# Estimates from a network trained on simulations for known or invented materials

When C14H11ClN2OS [P2_1] is calculated with ML-HSE06 hybrid DFT, the high-frequency dielectric constant is 3.03. When MgMo3Se4 [P-1] is calculated with ML-r2SCAN meta-GGA, the r2SCAN-calculated ε_inf is 12.8. When Ba3CaN2F2 [Cm] is calculated with ML-HSE06 hybrid DFT, the high-frequency dielectric constant is 4.45. We ran ML-r2SCAN meta-GGA on SrPb3Se4 [R-3m] and found that its r2SCAN-calculated ε_inf is 11.2. We ran ML-HSE06 hybrid DFT on Hg2PtBr4 [I4/mmm] and found that its high-frequency dielectric constant is 4.69. We ran ML-HSE06 hybrid DFT on Rb2CsScF6 [I4/m] and found that its high-frequency dielectric constant is 2.04. When HoZrMo6S10 [C2/m] is calculated with ML-r2SCAN and r2SCAN+rVV10, the high-frequency dielectric constant is 13.1. We ran ML-r2SCAN meta-GGA on MgZrRuSn [F-43m] and found that its high-frequency dielectric constant is 21.3.